Machine-learning estimates for possibly hypothetical materials:

cubic Pt2Zn3Al (100) surface (space group Fd-3m, cubic) | ML-RPBE | adsorption energy of Cl by RPBE -1.25 eV
amorphous Ta69Ga25Si6 oxide | an ML model of a learned potential | density 5.80 g/cm³
ZrCr2 on 6H-SiC(0001) | ML-r2SCAN | interface energy 0.47 J/m²
triclinic Sr8Li2Zn2N4O5 (space group P-1, triclinic) | ML-r2SCAN | static dielectric constant 16.9
orthorhombic Cr2Hg6BCCl14 (space group Pna21, orthorhombic) | ML-r2SCAN | electronic permittivity by r2SCAN 4.22
Ba3MgPt2O9 (space group P-3m1) | ML-r2SCAN | shear modulus 76 GPa
amorphous As31Se50S19 | ML-r²SCAN+rVV10 (remark: a learned potential made the glass) | density 3.99 g/cm³
Ag on AlGaN2(000-1) | ML-r2SCAN | interface energy 2.15 J/m²